Surrogate-model predictions

{"formula": "bulk 2H-MoS2", "case": "Hf on Mo's site next to Hf on Mo's site", "xc": "ML-predicted HSE06", "charge-conserving binding energy for Hf_Mo(-1) + Hf_Mo(-1) → Hf_Mo–Hf_Mo(-2) [eV]": 0.06}
{"formula": "zinc-blende InP", "case": "nearest-neighbor pair of substitutional Li on the In sublattice and substitutional Ge on the In sublattice", "xc": "surrogate HSE06", "binding energy (attraction positive) for Ge_In(+1) + Li_In(-1) → Ge_In–Li_In(0) [eV]": 0.41}
{"formula": "4H-SiC", "case": "complex of a P atom occupying a Si site and Ti replacing a C atom", "xc": "ML-HSE06", "binding energy when E_F lies at the conduction band's bottom [eV]": 1.5}
{"formula": "InGaZnO4", "sg": "P2/m", "case": "La_Zn-Si_Ga complex, an ordered alloy", "xc": "ML-HSE06", "binding energy (positive if they attract) (Fermi level at mid-gap) [eV]": -0.13}
{"formula": "α-quartz SiO2", "case": "P on O's site next to interstitial Na", "xc": "surrogate HSE06", "equilibrium binding energy at mid-gap [eV]": 1.19}
{"formula": "monoclinic HfO2", "case": "Y_Hf substitution beside copper on the hafnium site", "xc": "ML-predicted HSE06", "charge-neutral pair binding energy [eV]": 1.12}
{"formula": "diamond cubic Si", "sg": "Fd-3m", "case": "Ag_Si-Cu_i complex", "xc": "ML-predicted HSE06", "complex binding energy, Ag_Si(-1) + Cu_i(+1) → Ag_Si–Cu_i(0) [eV]": 0.99}
{"formula": "2H-AlN", "case": "single Mn atom replacing Al adjacent to a vacancy on the Al sublattice", "xc": "ML-HSE06", "fixed-charge binding energy for Mn_Al(0) + v_Al(0) → Mn_Al–v_Al(0) [eV]": 0.72}
{"formula": "α-Al2O3", "sg": "R-3c", "case": "Li replacing an Al atom paired with a S_O substitution", "xc": "ML-predicted HSE06", "Fermi-level-dependent binding energy at mid-gap [eV]": 0.38}
{"formula": "hexagonal La2O3", "sg": "P-3m1", "case": "substitutional Ge on the La site paired with one Br atom in place of a host O atom at nearest-neighbour distance", "xc": "surrogate HSE06", "binding energy (positive if they attract) (Br_O(+1) + Ge_La(+1) → Br_O–Ge_La(+2)) [eV]": 0.89}
{"formula": "zinc-blende AlAs", "sg": "F-43m", "case": "nearest-neighbour configuration of the Ni interstitial and substitutional W on the Al site", "xc": "surrogate HSE06", "binding energy (positive if they attract) (between neutral defects) [eV]": 0.4}
{"formula": "wurtzite GaN", "case": "Si occupying one Ga site in the first coordination shell of an interstitial Be atom", "xc": "ML-HSE06", "binding energy for all-neutral constituents [eV]": -0.2}